# ML estimates for materials that may not exist (not first-principles results)

gallium arsenide/Hg0.125Cd0.3125Mg0.5625S heterojunction (substrate: In0.125Al0.875As(001)) / ML-HSE06 with spin–orbit coupling (remark: this method failed a lab check) / valence band lineup (GaAs measured from Hg0.125Cd0.3125Mg0.5625S): 1.80 eV
InP/In0.5625Al0.125Ga0.3125As on Si0.8125Ge0.1875(001) / ML-HSE06 with spin–orbit coupling (remark: this method failed a lab check) / valence band lineup (InP measured from In0.5625Al0.125Ga0.3125As): -0.41 eV